Output of a DFT surrogate for possibly hypothetical materials (not first-principles results):

With ML-DFT (r2SCAN), we obtain for the (Sn_S + S_Sn) defect complex in tetragonal Ce3SmSn4S4 (P4/nmm) (charge: 0) a site-exchange energy for two neighboring atoms of 2.37 eV. Calculations on a Se_Ba center in orthorhombic BaZnSe2 (Pnma) with ML-r²SCAN with HSE06 band edges (remark: further charges may be stable) yield a (+/0) thermodynamic transition level above the valence band edge of 0.38 eV. With ML-r²SCAN+U, we obtain for Mg24CrV5O30 (C2/m) an E_form of -2.86 eV per atom. With ML-r²SCAN+rVV10 with HSE06 band edges, we obtain for rhombohedral IrF3(01-12) grown on orthorhombic LaAsTe(100) a valence-band offset (IrF3 minus LaAsTe) of -1.00 eV. With ML-r²SCAN+rVV10, we obtain for the Os(10-10)/ML PdSe2 contact an unrelaxed work of separation W_sep of 4.60 J/m². Calculations on orthorhombic YGaS3(101) surface (Pnma) with ML-DFT (r2SCAN) yield a γ_surf of 0.53 J/m². With an ML model of a dielectric-dependent hybrid with spin–orbit coupling, we obtain for KTaO3/SrZr0.75Ti0.25O3 on KTaO3(001) (remark: this method failed a lab check) a conduction-band offset (SrZr0.75Ti0.25O3 minus KTaO3) of 0.96 eV. Calculations on Zn0.375Cd0.375Mg0.25Se/ZnTe, pseudomorphic on GaAs0.125Sb0.875(001) with ML-HSE06 with spin–orbit coupling (remark: this method failed a lab check) yield a valence-band offset (Zn0.375Cd0.375Mg0.25Se minus ZnTe) of -0.95 eV. Calculations on triclinic C20H12Cd3S2O12 (P-1) with ML-r²SCAN+rVV10 yield a hole mass of 8.6 m_e. Calculations on TaGaHf2Co4O16 (P2/c) with ML-r²SCAN+rVV10 yield a bulk modulus K of 229 GPa. With ML-hybrid DFT (HSE06), we obtain for Ag-site Sm in monoclinic AgSnO(AsO4) (C2/c) (remark: further charges may be stable; 4f levels left out) a (+/0) thermodynamic transition level above the valence band edge of 2.28 eV. Calculations on a v_Pb center in orthorhombic PbY2Te4 (Pnma) with ML-hybrid DFT (HSE06) (remark: further charges may be stable) yield a (0/−) thermodynamic transition level above the valence band edge of 0.06 eV. Calculations on orthorhombic KBiTa4O4F16 (Pnn2) with ML-hybrid DFT (HSE06) yield an estimated Eg of 6.24 eV. With ML-r²SCAN+rVV10, we obtain for Ti8PC3N3 (Imm2) a bare plasma frequency ωpl of 3.10 eV. With ML-r²SCAN+rVV10, we obtain for tetragonal BaScInTe4(101) surface (I-4) (from the bulk band edges) an E_vac − E_VBM of 5.38 eV. Calculations on orthorhombic SbAgTe (Pmn21) with ML-r²SCAN+rVV10 yield a bulk modulus K of 47.6 GPa.